Machine-learning estimates, not calculations

[surrogate r2SCAN+rVV10] P63/mmc WB2(0001) on P4/nmm ZrSiSe(001): work of separation W_sep = 2.2 J/m2
[surrogate r2SCAN+rVV10] tetragonal Mo5Ge3(100)/orthorhombic GeAsSe(001) (remark: this method failed a lab check: work of separation): work of separation W_sep = 1.3 J/m2
[surrogate r2SCAN+rVV10] orthorhombic Hf3AlN(001)/monoclinic Y2Si2O7(110) (remark: this method failed a lab check: work of separation): work of separation W_sep = 1.7 J/m2
[surrogate r2SCAN+rVV10] hexagonal LaGa2(10-11)/TiSi2(001) [Fddd]: work of separation W_sep = 2.1 J/m2